Rough figures, taken from calculations and perturbed at random

approximate HSE06 run on HfSiO4 (I41/amd), migration of interstitial Br, zircon-type, charge +1 finished: kinetic barrier to long-range diffusion (along [0 0 1]) = 0.17 eV
approximate r2SCAN run on CoSi2 (Fm-3m), Zr hopping via vacancies, fluorite-type, on Co's site, paired with a vacancy of Co finished: migration enthalpy (in all three dimensions) = 2.04 eV
approximate HSE06 run on MoS2, O interstitial [0], bulk 2H finished: long-range migration barrier (within the (0 0 1) plane) = 2.23 eV
approximate HSE06 run on bixbyite In2O3, interstitial Mo atom carrying total charge +6 (remark: r2SCAN's barrier changed by -0.56 eV from the smaller supercell to the larger, so it may not be converged in the cell's size; In r2SCAN another form that isn't compact lies up to 0.7 eV below the one that the barrier counts from; The lowest form's or the saddle's largest moves, in the smaller cell and then in HSE06, add up to over 0.8 Å, so HSE06's value is less sure) finished: kinetic barrier to long-range diffusion (in all three dimensions) = 1.87 eV
approximate HSE06 run on SnO (P4/nmm), -1 state of interstitial N, tetragonal (remark: In r2SCAN a form with the displaced host atom further from the guest, or the host further rearranged, lies up to 0.5 eV below the lowest compact form) finished: diffusion barrier (within the (0 0 1) plane) = 1.75 eV
approximate r2SCAN run on SrTiO3 (I4/mcm), Au migration by the interstitial mechanism, tetragonal, charge +3 (remark: r2SCAN's barrier changed by -0.31 eV from the smaller supercell to the larger, so it may not be converged in the cell's size) finished: migration energy (in all three dimensions) = 2.86 eV
approximate r2SCAN run on SnO2, interstitial Au atom in the +1 charge state, rutile finished: diffusion barrier (along [0 0 1]) = 0.07 eV
approximate r2SCAN run on Cu (Fm-3m), interstitial C diffusion, fcc finished: long-range migration barrier (in all three dimensions) = 1 eV